Rough figures, taken from calculations and perturbed at random.

Evaluating the rigid work of separation for a largely disordered AlSr/amorphous HfO2 gate stack, interfacial oxygen 7 nm⁻² (remark: a learned potential made the glass) with approximate DFT-r2SCAN gives 3.29 J/m2.
Next is a missing Zn atom adjacent to Hf substituting for In in monoclinic InGaZnO4 (P2/m, chemically ordered alloy) (remark: the host may rearrange around Hf_In–v_Zn(+1)), where approximate PBE0 puts the (+/-) transition level above the valence band at about 1.4 eV.
If approximate r²SCAN+rVV10 with HSE06 band edges is used for the SrGeO3(10-1) [C2/c]/Ta2O5(111) [C2/c] heterojunction, the resulting VBM of SrGeO3 relative to Ta2O5 is about -0.2 eV.
According to approximate DFT-HSE06, the energy barrier for three-dimensional migration for Ar diffusing interstitially in bixbyite Sc2O3 (net charge 0) equals about 2.9 eV.
The approximate DFT-r2SCAN result for the lowest site segregation energy ΔE_seg of titanium in copper at 900 K is about -0.7 eV.
According to approximate DFT-HSE06, the E_b (energy cost of separating the pair) for Al_Zr⁺ + Si_Zr⁺ -> (Al_Zr–Si_Zr)²⁺ for Si substituting for Zr adjacent to Al substituting for Zr in m-ZrO2 (remark: the host may rearrange around Al_Zr–Si_Zr(+2); the host may rearrange around Al_Zr(+1)) equals about 0.7 eV.
Density functional theory with approximate DFT-r2SCAN puts the energy of the substitutional solute deep inside the Si region, relative to the primary interface site for nitrogen occupying Ge or Si lattice sites at the interface of Si0.75Ge0.25 on (001)-oriented silicon (incorporated dose: 1.69x10^14 at/cm2) (remark: another sort of site lies lower; the alloy is an ordered stand-in; a nearly equal site gives another shift) at 0.1 eV.
The metastable (5+/4+) transition level above the valence band obtained with approximate DFT-r2SCAN for Sn substituting for In adjacent to N substituting for O in monoclinic InGaZnO4 (P2/m, chemically ordered alloy) (remark: N_O–Sn_In(+5) may not be converged) is about 0.26 eV.
Property: (2-/4-) transition level above the valence band; system: Sn substituting for Hf adjacent to C substituting for O in monoclinic HfO2 (remark: some electrons of C_O–Sn_Hf(-4) may be the host's own); approximate PBE0 value: about 5.6 eV.
Estimated energy to transfer the dopant from the AlN interior to the interface for the AlN/GaN(0001) heterostructure with an interfacial N atom replaced by Sb (incorporated dose: 2.85x10^14 at/cm2) (approximate DFT-HSE06): -1.85 eV.
This section concerns substitutional As on Si site 1 (1 Ge and 3 Si neighbors) in layer 4 of the a-Ti0.50(Si,Ge)0.50/Si0.5Ge0.5 interface (sample 2), whose segregation energy ΔE_seg vs. bulk in approximate r²SCAN (VASP, relaxed) is -0.24 eV.
[approximate r²SCAN+rVV10] The work of interfacial separation for Ni2Ge(001) [Pnma]/Ta3N5(001) [Cmcm] (remark: this method failed a lab check: work of separation) is about 3.21 J/m2.
If approximate DFT-HSE06 is used for Al substituting for Ga or In at the In0.25Ga0.75N/GaN(0001) interface (incorporated dose: 2.85x10^14 at/cm2), the resulting energy to transfer the dopant from the In0.25Ga0.75N interior to the interface is 0.0 eV.
At the approximate r²SCAN+rVV10 with HSE06 band edges level, the VBM of InSe relative to SiO2 for the InSe(0001) [P-6m2]/SiO2(001) [P4_12_12] heterojunction is about 2.34 eV.
Within the approximate DFT-HSE06 approximation, the migration barrier in the (0 0 1) plane for Co diffusing interstitially in hexagonal BN (singly positive, unpaired electrons: 2) takes the value 0.95 eV.
Q: What is the approximate r²SCAN+rVV10 unrelaxed W_sep for Ru(10-11)/single-layer WSSe (Se side down)? A: about 1.2 J/m2.
Result for Sc substituting for Al adjacent to C substituting for N in wurtzite AlN (P6_3mc), approximate DFT-HSE06 level, metastable (3+/2+) triple donor level below the conduction band: 4.9 eV.
